Estimates for ideal, clean interfaces

[surrogate r2SCAN+rVV10] Ta2C (10-10) (P-3m1) grown on YSi2 (10-10) (P6/mmm): W_sep = 4.04 J m-2
[surrogate r2SCAN+rVV10] Pnnm PtGe2(101) on Ibam V6Si5(110): W_sep = 2.7 J m-2